Estimated by a model fitted to DFT

Within ML-estimated r2SCAN, interstitial boron diffusion in Ga2O3 (space group C2/m) (β-phase, charge +1) is found to have a migration barrier of 1.4 eV. Within surrogate HSE06, substitutional N on the O sublattice paired with N replacing an O atom in monoclinic HfO2 (remark: shallow levels aren't counted) is found to have a +6/+4 charge-state transition energy above the VBM of 0.49 eV. A single Ga interstitial in the first coordination shell of the N monovacancy in wurtzite GaN (space group P63mc) was studied in surrogate HSE06, where its binding energy at E_F = the conduction band's bottom equals 3.41 eV. The 0 state of Ta_i in SiC (space group F-43m) (3C) was studied in surrogate HSE06, where its energy barrier for diffusion (excluding formation) equals 1.58 eV. Within ML-predicted HSE06, the 1NN complex of substitutional Na on the Zr site with Y on the Zr sublattice in HfZrO4 (space group Pc) (an ordered alloy) (remark: shallow levels aren't counted) is found to have a -1/-2 level below the conduction band minimum of 4.32 eV. Substitutional O on the Si site directly beside one O atom in place of a host Si atom in silicon was studied in ML-predicted HSE06 (remark: shallow levels aren't counted), where its +2/0 transition level relative to the CBM (downward) equals 0.54 eV. A nearest-neighbor pair of a Li atom at an interstitial site and B at an Al site in corundum (Al2O3) was studied in estimated HSE06, where its energy lowering upon pairing, B_Al(-2) + Li_i(-1) → B_Al–Li_i(-3) equals 1.75 eV. Within estimated HSE06, P on Si's site next to interstitial vanadium (V, which isn't a vacancy) in α-quartz SiO2 (space group P3221) is found to have a binding energy (positive if they attract) (P_Si(-1) + vanadium_i(-1) → P_Si–vanadium_i(-2)) of 0.78 eV. Within ML-predicted HSE06, interstitially diffusing W in the +3 charge state in monoclinic ZrO2 is found to have a migration enthalpy of 2.79 eV.